Neural-network predictions for possibly hypothetical materials (not calculations).

[ML-r2SCAN+rVV10 and r2SCAN] ordered Cs0.5K2.5Se2S2 [P-42m, #111]: Fröhlich α (electrons) = 2.76
[ML-DFT-r2SCAN] PrBi2O4Cl [I4/mmm, #139]: Fröhlich α (electrons) = 1.62
[ML-DFT-r2SCAN] Hf2Rh2GaSb (hafnium rhodium gallium antimonide) [I-42d, #122]: Fröhlich α (electrons) = 0.372
[ML-DFT-r2SCAN] FrK2Ta7O19 (francium potassium tantalum oxide) [P63/m, #176]: Fröhlich α (electrons) = 3.34
[ML-r2SCAN+rVV10 and r2SCAN] Al2GeBi4Se4S6 [R3m, #160]: Fröhlich α (electrons) = 1.03
[ML-DFT-r2SCAN] K2ZrO3 (potassium zirconium oxide) [Cmcm, #63]: Fröhlich α (electrons) = 3.60
[ML-DFT-r2SCAN] Sr3UO6 [R-3]: Fröhlich α (electrons) = 13.0
[ML-DFT-r2SCAN] YAgSeS [P21]: Fröhlich α (electrons) = 1.12
[ML-r2SCAN+rVV10 and r2SCAN] Fe2SBr2 [F222, #22]: Fröhlich α (electrons) = 2.06
[ML-r2SCAN+rVV10 and r2SCAN] ZnGa2Te3S [P1, #1]: Fröhlich α (electrons) = 0.364
[ML-DFT-r2SCAN] CdZn2Se3 (cadmium zinc selenide) [Cc, #9]: Fröhlich α (electrons) = 0.38
[ML-DFT-r2SCAN] Ba3UO6 [R-3]: Fröhlich α (electrons) = 14.2
[ML-DFT-r2SCAN] LaY2O4Br [P4/mmm, #123]: Fröhlich α (electrons) = 2.80
[ML-r2SCAN+rVV10 and r2SCAN] GaAlSe3 (gallium aluminum selenide) [Cmc21, #36]: Fröhlich α (electrons) = 0.58
[ML-DFT-r2SCAN] La5O2NSe4 [C2/m]: Fröhlich α (electrons) = 2.43
[ML-DFT-r2SCAN] Ba3Al10HfO20 (barium aluminum hafnium oxide) [C2/m, #12]: Fröhlich α (electrons) = 2.65